# Properties predicted by machine learning for real and hypothetical materials

With ML-r²SCAN and r²SCAN+rVV10, we obtain for AlKPtSe4 (space group I-4, No. 82) an ionic contribution to the dielectric constant of 2.63.
With ML-r²SCAN+U and PBEsol+U, we obtain for Er6Nb2Al6S3O18 (space group P-4) an ionic contribution to the dielectric constant of 10.5.
Calculations on CrTiO3 (space group P-1, No. 2) with ML-r²SCAN+U and HSE06 yield an ionic contribution to the dielectric constant of 8.6.
Calculations on MgGd2S4 (space group Cmce, No. 64) with ML-r2SCAN meta-GGA yield an ionic contribution to the dielectric constant of 14.0.
Calculations on LiY2WO6 (space group P21/c) with ML-r²SCAN and HSE06 yield an ionic contribution to the dielectric constant of 17.9.
Calculations on GaLiSiS4 (space group Cmcm, No. 63) with ML-r2SCAN meta-GGA yield an ionic contribution to the dielectric constant of 3.37.
Calculations on ZnLaCsTe3 (space group Cmcm, No. 63) with ML-r²SCAN and r²SCAN+rVV10 yield an ionic contribution to the dielectric constant of 5.4.
Calculations on InAgF6 (space group P-1, No. 2) with ML-r²SCAN+U and HSE06 yield an ionic contribution to the dielectric constant of 3.33.
With ML-r2SCAN meta-GGA, we obtain for BiGa3Na4Te6Se2 (space group Ia-3, No. 206) an ionic contribution to the dielectric constant of 8.6.
Calculations on BiHg12Fe3SrTe12S6 (space group P-1, No. 2) with ML-r²SCAN+rVV10 and HSE06 yield an ionic contribution to the dielectric constant of 10.9.
Calculations on CoBeAg2F6 (space group P-1, No. 2) with ML-r²SCAN+U and HSE06 yield an ionic contribution to the dielectric constant of 5.4.
With ML-r2SCAN meta-GGA, we obtain for HgZnBe2S4 (space group I-42m) an ionic contribution to the dielectric constant of 4.20.